Estimated by a model fitted to DFT

Formula & Method & Separation work [J/m²] \\
\hline
WS2(0001)/FeSi(110) & ML-predicted r²SCAN+rVV10 & 0.4 \\
Mo(100)/AuSn(0001) & ML-predicted r²SCAN+rVV10 & 3.41 \\
Ag(111)/ZrW2(110) & ML-predicted r²SCAN+rVV10 & 3.05 \\
Pm-3m YAg(111) on P63/mmc Ta2AlC(0001) & ML-predicted r²SCAN+rVV10 & 3.23 \\